compound & symmetry & method & DOS at E$_F$ [per eV per atom] \\
\hline
La$_2$Pd$_4$Ge$_3$Bi & P$\bar{4}$m2 & ML-r2SCAN meta-GGA & 0.581 \\
LaAg$_3$Si & P4/nmm & ML-r2SCAN meta-GGA & 0.412 \\